Surrogate-model predictions

We ran surrogate r2SCAN on mobile interstitial Ag in the +1 charge state in wurtzite GaN and found that its diffusion barrier is 0.8 eV.
We ran ML-estimated HSE06 on Sn on Al's site next to Te on O's site in alpha-Al2O3 (R-3c) (remark: shallow levels aren't counted) and found that its +3/+2 charge-state transition energy above the VBM is 1.22 eV.